Neural-network predictions for known or invented materials:

When ordered HgAs$_{1.5}$P$_{0.5}$ (Pm) is calculated with ML-r²SCAN+rVV10, the reflectance (450 nm) is 46.5 %.
We ran ML-r2SCAN on AlNi$_9$Mn$_2$ (P4/mmm) and found that its interband ε2 (1 eV) is 34.7.
When BaSnO$_3$(110) with a KBr(100) overlayer is calculated with ML-r²SCAN+rVV10, the shortest distance across is 2.58 Å.
When EuGe$_2$P$_2$ (P4$_2$mc) is calculated with ML-r2SCAN, the hydrostatic bulk modulus is 58 GPa.
We ran ML-r2SCAN on AgTe3O8 (C2/c) and found that its electron density of states mass is 2.9 m_e.
When MgNaKS$_2$ (C2/c) is calculated with ML-r²SCAN+rVV10, the cohesive energy is 3.47 eV/atom.
We ran ML-r2SCAN on GaIr$_5$Sc$_6$ (Cmmm) and found that its interband ε2 (0.75 eV) is 85.
We ran ML-r²SCAN+rVV10 shifted to the HSE06 gap on LuAgP2S6 (P-31c) and found that its onset of direct absorption at 1 per μm is 3.47 eV.